Estimated by a model fitted to DFT

monoclinic HfO2, substitutional lutetium on the hafnium sublattice next to an O_i interstitial; estimated HSE06; energy gain upon Lu_Hf(-1) + O_i(+2) → Lu_Hf–O_i(+1) 0.91 eV